Machine-learning estimates, not calculations

When the F–O complex (F_C–O_C) in 4H-silicon carbide is calculated with estimated hybrid DFT (HSE06) (remark: shallow levels aren't counted), the transition level above valence band (+3/+2) is 1.44 eV.

When the Ta–W complex (Ta_Hf–W_Hf) in ferroelectric orthorhombic hafnium oxide is calculated with surrogate hybrid DFT (HSE06) (remark: shallow levels aren't counted), the transition level above valence band (+2/+1) is 3.32 eV.

We ran ML-estimated hybrid DFT (HSE06) on the Cl–F complex (Cl_N–F_N) in alpha-gallium nitride (remark: shallow levels aren't counted) and found that its transition level above valence band (+2/0) is 3.02 eV.

We ran ML-predicted hybrid DFT (HSE06) on the La–Cu complex (La_Al–Cu_i) in alpha-alumina (remark: shallow levels aren't counted) and found that its transition level above valence band (+1/-1) is 7.01 eV.